Machine-learning estimates, not calculations

- hexagonal Co (0001)/K2Te (110) junction: estimated r2SCAN+rVV10 (remark: this method failed a lab check: work of separation) ideal work of separation (W_sep) 0.86 J m⁻²
- YB12 (110)/Cu3VS4 (110) junction: estimated r2SCAN+rVV10 (remark: this method failed a lab check: work of separation) ideal work of separation (W_sep) 1.87 J m⁻²
- SrF2 (110)/BaPbO3 (001) junction: estimated r2SCAN+rVV10 ideal work of separation (W_sep) 0.82 J m⁻²
- BaSe3 (001)/CaZnF4 (001) junction: estimated r2SCAN+rVV10 ideal work of separation (W_sep) 0.65 J m⁻²
- MgTiO3 (01-12)/triclinic HfZrO4 (001) [baddeleyite (001)] junction: estimated r2SCAN+rVV10 ideal work of separation (W_sep) 2.72 J m⁻²
- LuN (100)/cubic C (110) junction: estimated r2SCAN+rVV10 ideal work of separation (W_sep) 1.8 J m⁻²
- MgF2 (101)/tetragonal HfO2 (100) junction: estimated r2SCAN+rVV10 ideal work of separation (W_sep) 1.27 J m⁻²
- HoMg (100)/MgIn2S4 (100) junction: estimated r2SCAN+rVV10 (remark: this method failed a lab check: work of separation) ideal work of separation (W_sep) 3.44 J m⁻²
- Ta5Si3 (110)/Pd2Si (11-21) junction: estimated r2SCAN+rVV10 ideal work of separation (W_sep) 3.91 J m⁻²
- TiIr3 (110)/Pd3Sn (100) junction: estimated r2SCAN+rVV10 ideal work of separation (W_sep) 4.42 J m⁻²
- Mo2C (010)/Rh2O3 (001) junction: estimated r2SCAN+rVV10 (remark: this method failed a lab check: work of separation) ideal work of separation (W_sep) 3.97 J m⁻²
- Al(001) on BN(110) (zinc blende structure): estimated r2SCAN+rVV10 (remark: this method failed its lab check) separation work 1.18 J m⁻²
- Fm-3m LaH2(111) on P-3m1 PtTe2(0001): estimated r2SCAN+rVV10 ideal work of separation (W_sep) 1.8 J m⁻²
- As (0001)/K2S (111) junction: estimated r2SCAN+rVV10 (remark: this method failed a lab check: work of separation) ideal work of separation (W_sep) 0.27 J m⁻²
- P6222 NbSi2(0001) on Fm-3m Al(100): estimated r2SCAN+rVV10 ideal work of separation (W_sep) 2.72 J m⁻²
- Hf5Al3N (10-10)/cubic La2O3 (110) junction: estimated r2SCAN+rVV10 (remark: this method failed a lab check: work of separation) ideal work of separation (W_sep) 1.34 J m⁻²